Approximate values from a learned model for known or invented materials.

an ML model of the study of adsorption in HSE06 (starting from r2SCAN's structures) run on CuIr3 (I4/mmm), (301) slab finished: adsorption energy E_ads of CO calculated with the HSE06 hybrid functional = -2.21 eV
an ML model of the study of adsorption in HSE06 (starting from r2SCAN's structures) run on CuLa2O6Ru (P-1), (01-1) slab finished: hydrogen adsorption energy calculated with the HSE06 hybrid functional = -1.03 eV
ML-RPBE run on ZrGePd (P4/nmm), (001) surface finished: DFT-RPBE adsorption energy E_ads of H = 0.13 eV
an ML model of the study of adsorption in HSE06 (starting from r2SCAN's structures) run on Na2NiO5U (Cmcm), (100) slab finished: adsorption energy E_ads of CO calculated with the HSE06 hybrid functional = -0.26 eV
an ML model of the study of adsorption in HSE06 (starting from r2SCAN's structures) run on LaSi2C (R-3m), (0001) surface finished: oxygen adsorption energy calculated with the HSE06 hybrid functional = -1.63 eV
ML-RPBE run on C3Ta4 (Pm-3m), (211) slab finished: DFT-RPBE adsorption energy E_ads of Cl = -2.39 eV
an ML model of the study of adsorption in HSE06+D4 (starting from r2SCAN's structures) run on GaTi3N2 (P63/mmc), (10-11) surface finished: H* adsorption energy ΔE_ads (hybrid DFT, HSE06+D4) = -1.10 eV
ML-r²SCAN run on Nb6Zr3Ni3C2 (Imm2), (101) surface finished: hydrogen adsorption energy calculated with the r²SCAN functional = -1.20 eV
ML-r²SCAN run on TaTi (Fm-3m), (100) slab finished: fluorine adsorption energy calculated with the r²SCAN functional = -2.59 eV
ML-RPBE run on Bi2MgRh3 (P6/mmm), (30-31) slab finished: DFT-RPBE adsorption energy E_ads of H = -0.46 eV
ML-r²SCAN run on Cu3Ni7 (R-3m), (10-10) slab finished: hydrogen adsorption energy calculated with the r²SCAN functional = -0.68 eV
ML-RPBE run on Co3Ga (P63/mmc), (10-10) surface finished: DFT-RPBE adsorption energy E_ads of N = 0.06 eV
an ML model of the study of adsorption in HSE06 (starting from r2SCAN's structures) run on Co2Si-type GeNi2, (010) slab finished: adsorption energy E_ads of CO calculated with the HSE06 hybrid functional = -1.68 eV
ML-RPBE run on BaCoGeIn2 (I4mm), (112) slab finished: DFT-RPBE adsorption energy E_ads of C = 2.87 eV
ML-r²SCAN run on As3Na3Pd (C2/m), (20-1) slab finished: fluorine adsorption energy calculated with the r²SCAN functional = -1.27 eV
an ML model of the study of adsorption in HSE06+D4 (starting from r2SCAN+rVV10's structures) run on B2Pd7Sc3 (R-3m), (0001) slab finished: S* adsorption energy ΔE_ads (hybrid DFT, HSE06+D4) = -2.37 eV
ML-RPBE run on La5MgSnSrTe10 (P3m1), (01-12) slab finished: ΔE_ads(CO) at the RPBE level = -0.56 eV
ML-BEEF-vdW, on RPBE's structures run on LaTc (Pm-3m), (110) slab finished: adsorption energy ΔE_H calculated with the BEEF-vdW functional = -0.72 eV
ML-r²SCAN run on Co2O6Y (P42/mnm), (100) slab finished: fluorine adsorption energy calculated with the r²SCAN functional = 0.83 eV
an ML model of the study of adsorption in HSE06 (starting from r2SCAN's structures) run on Ba3Hf2O7 (I4/mmm), (001) slab finished: adsorption energy E_ads of NH3 calculated with the HSE06 hybrid functional = -0.68 eV
ML-r²SCAN run on C3Ti2Zr (Immm), (112) slab finished: sulfur adsorption energy calculated with the r²SCAN functional = -1.81 eV
ML-RPBE run on Ge2O6Sb (C2/c), (010) slab finished: DFT-RPBE adsorption energy E_ads of O = 2.24 eV
ML-RPBE run on LaPt5Zn7 (Imm2), (001) surface finished: ΔE_ads(OH) at the RPBE level = -0.86 eV
ML-r²SCAN run on GePt2Ti (Fm-3m), (110) slab finished: oxygen adsorption energy calculated with the r²SCAN functional = -1.34 eV